Estimates, from a fitted model

# ML-estimated formation energy [eV per atom]; ML-estimated thermal conductivity [W/(m K)]
CeN2 (cerium nitride): -1.33, 11
CaH4SeO6: -1.48, 1.4
GdMn3SF13: -2.88, 1.1
TmFeS3 (thulium iron sulfide): -1.44, 1.8
Ni2SiS4: -0.63, 3.1
BeCrO4 (beryllium chromium oxide): -2.07, 8.0
Mn(SO3)2: -1.63, 3.0
ZnSn2O5 (zinc tin oxide): -1.88, 7.5
intermetallic Sc3Zn2Ir6: -0.69, 33
SbAg3Se3 (R3c): -0.18, 0.27
Cs0.94K0.06O1.87: -1.01, 0.9
intermetallic Al11Cd2: 0.03, 110
intermetallic Hf5Pb3: -0.36, 5.1
Nb0.16Mo0.84B2: -0.46, 49
SO: -0.85, 4.3
Sr2La2O5 (strontium lanthanum oxide): -3.41, 1.6
intermetallic HfIr: -0.98, 41
Mn2C (manganese carbide): -0.11, 14
NiCl4 (nickel chloride): -0.64, 3.0
intermetallic Os2YIn: -0.16, 15
intermetallic Mg2BiPd2: -0.58, 39
intermetallic Li2Lu: 0.02, 28
TmFO: -4.23, 5.4
NiPb: -0.04, 39
CsPrF4 (cesium praseodymium fluoride): -3.94, 1.6
Na2Mo2O7 (sodium molybdenum oxide): -2.10, 2.2
Co2S3: -0.53, 7.7
BeSeO4: -1.54, 11
NaTe (sodium telluride) (P6_3/mmc): -0.81, 1.0
FBr: -0.58, 1.3
Er2SeS2: -2.31, 3.4
TbSH: -1.71, 4.1